Learned estimates of DFT results for possibly hypothetical materials (not simulated directly)

## Fd-3m Ti₂C (111) on top of Fm-3m BaSe (100)
ML-r2SCAN+rVV10 results
remark: this method failed a lab check
separation work: 1.36 J/m²

## two-layer GeAsSe slab
ML-r2SCAN+rVV10 results
remark: this method failed a lab check
interfacial work of separation: 0.272 J/m²

## Nb₂CaO₆ [#14]
ML-DFT (r2SCAN) results
mean linear CTE at 300 K: 8.0 ppm/K

## BaMg2GaH9 [P321]
ML-hybrid DFT (HSE06) results
estimated band gap: 4.02 eV